Output of a DFT surrogate for possibly hypothetical materials:

interface of β-Al0.75In0.5Ga0.75O3 with β-(AlxGa1−x)2O3 (x = 0.75), coherently strained to (010)-oriented β-Al0.25Ga1.75O3 by an ML model of a dielectric-dependent hybrid+SOC (remark: this method failed a lab check) -> hole barrier from β-Al0.75In0.5Ga0.75O3 into β-Al1.5Ga0.5O3 0.21 eV
Pd8Au2P (Immm) by ML-r2SCAN -> formation energy from the elements -0.22 eV atom⁻¹
La7InAl7HfO24 (Cm) by ML-HSE06 -> predicted band-gap energy 1.78 eV
AgHg2AlTe4 (I-42m), (102) facet, from the bulk band edges by ML-HSE06 -> ionisation energy 5.53 eV
amorphous Al45Zr36La19 oxynitride with 14% N by ML-r2SCAN with HSE06's shift (remark: a learned potential made the glass; this method failed a lab check) -> predicted optical gap E_opt from Tauc extrapolation 4.22 eV
Mg2RhH6 (Fm-3m) by ML-r2SCAN -> electron-phonon resistivity at 300 K 17.5 uOhm cm
interface of β-(AlxGa1−x)2O3 (x = 0.375) with β-Lu0.25In0.25Ga1.5O3, coherently strained to (−201)-oriented β-Al0.25In0.25Ga1.5O3 by an ML model of a dielectric-dependent hybrid+SOC (remark: this method failed a lab check) -> electron barrier from β-Al0.75Ga1.25O3 into β-Lu0.25In0.25Ga1.5O3 -0.40 eV
Ag2As4Pt3Se8 (R-3m) by ML-PBEsol -> B_0 82 GPa
Tl(0001)/lithium niobate-type LiTaO3(10−10) by ML-r2SCAN+rVV10 with HSE06 band edges -> electron injection barrier 1.06 eV
Mg0.3125Zn0.6875O/Al0.5625Ga0.4375N on GaN(10−10) by ML-HSE06+SOC (remark: this method failed a lab check) -> electron barrier from Mg0.3125Zn0.6875O into Al0.5625Ga0.4375N 0.54 eV
Ba2MnUO6 (Fm-3m) by ML-r2SCAN -> electron effective mass 12.4 m_0
Tl5CrBr8 (Cmmm) by ML-r2SCAN+U -> hole mass 1.03 m_0
Nb (Im-3m), dilute P solute by ML-r2SCAN -> solution enthalpy referenced to the pure solute element -1.41 eV
glassy Mg21.9Si11.4Al8.8O57.9 by ML-r2SCAN (remark: a learned potential made the glass) -> predicted band gap E_g including band-tail states 4.03 eV
MgNbO4 (Cmmm), (010) facet by ML-RPBE -> RPBE-calculated nitrogen adsorption energy ΔE_N* 2.21 eV
KMn2InTe4 (I-42m), (101) facet by ML-r2SCAN+rVV10 -> ionisation energy 4.84 eV
glassy gallium-tellurium-selenium (16 at.% Ga, 32 at.% Te and 52 at.% Se) by ML-r2SCAN+rVV10 (remark: a learned potential made the glass) -> Young's modulus E 20.8 GPa
K2NiVS4 (Fddd) by ML-r2SCAN+rVV10 -> hole mass 5.9 m_0
Hf2Mg3In3Si6Ni2 (I4mm) by ML-r2SCAN -> formation energy from the elements -0.29 eV atom⁻¹
Y3As2Te (C2/m) by ML-r2SCAN -> electron-phonon resistivity at 300 K 20.7 uOhm cm
CaCd3Pd6O16 (C2/m) by ML-r2SCAN -> static k value 12.6
Mg2Cd2Sn3Te3Ir3I17 (I-4m2) by ML-r2SCAN and r2SCAN+rVV10 -> static k value 11.9
Li5Cu2Fe5O12 (C2) by ML-r2SCAN+U -> shear modulus 78 GPa
Be3Tl electrode on SiO2 by ML-r2SCAN (remark: a learned potential made the glass; this method failed a lab check) -> effective workfunction Φ_eff 3.84 eV
CaY2S4 (Pnma) by ML-r2SCAN -> static k value 15.7
(BrF2)(AsF6) (C2/c) by ML-r2SCAN+rVV10 -> hole mass 19.2 m_0
Zn2Ga4Se5S3 (P21), (100) surface by ML-r2SCAN -> γ_surf 0.45 J/m²
Na2Li3Ca8FeF26 (P21/c), interstitial Fe by ML-r2SCAN with HSE06 band edges (remark: further charges may be stable) -> (-1/0) CTL above the VBM 3.99 eV
hexagonal Zr3Al3C5(0001) on SiO2(001) [P41212] by ML-r2SCAN+rVV10 (remark: this method failed a lab check) -> interface separation energy 2.65 J/m²
CuIn2S2F4 (P4/mmm) by ML-r2SCAN+rVV10 -> formation energy from the elements -1.74 eV atom⁻¹
ordered LaIn0.5Al1.5 (Fmmm) by ML-r2SCAN -> shear modulus 48.0 GPa
CdCo3Fe7GeO16 (R-3m) by ML-r2SCAN+U -> formation energy from the elements -1.59 eV atom⁻¹